crystal & symmetry & theory & remark & result \\
\hline
Er$_3$Zn$_4$Si$_4$ & Immm & ML-GGA-PBEsol & - & intrinsic resistivity at 300 K 26.9 uOhm cm \\
AgAuO$_2$ & P2$_1$/c & ML-r²SCAN & - & clamped-ion permittivity ε$_∞$ computed with the r2SCAN functional 8.3 \\
(110)-oriented Hf$_2$FeAg surface & P4/mmm & ML-r²SCAN & - & work function Φ 4.13 eV \\
LaRu$_2$(110)/BeTe(110) & - & ML-r2SCAN+rVV10 with HSE06 band edges & this method failed a lab check & Schottky barrier Φ$_n$ 1.33 eV \\
Ca$_{0.5}$Sr$_{0.5}$SnO$_3$/La$_{0.5}$Y$_{0.5}$Ga$_{0.5}$Sc$_{0.5}$O$_3$ grown on BaSnO$_3$(001) & - & an ML model of a dielectric-dependent hybrid with spin–orbit coupling & this method failed a lab check & conduction band offset ΔE$_c$ (positive if lower in Sr$_{0.5}$Ca$_{0.5}$SnO$_3$) 2.63 eV \\
InScO$_3$ & R-3c & ML-r2SCAN+U & - & static k value 16.9 \\
a-ZrO$_2$–Lu$_3$Al interface & - & ML-r²SCAN & a learned potential made the glass & unrelaxed W$_{sep}$ 4.62 J m⁻² \\
AlAs(111)B/rhombohedral MoS$_2$(0001) & - & ML-r2SCAN+rVV10 with HSE06 band edges & - & valence band offset ΔE$_v$ (positive if lower in MoS$_2$) 0.60 eV \\
Ba$_7$CdRu$_2$O$_{12}$ & R32 & ML-r²SCAN & - & E$_{form}$ -2.34 eV per atom \\
(010)-oriented Sc$_4$Ni$_3$Pd surface & Cmcm & ML-r²SCAN & - & surface energy 1.22 J m⁻² \\
amorphous Fe78Nb22 oxide & - & ML-r²SCAN & a learned potential made the glass & ε$_s$ 18.6 \\
Na$_2$B$_{33}$C$_2$N$_{31}$ & Pm & ML-r²SCAN & - & shear modulus 91 GPa \\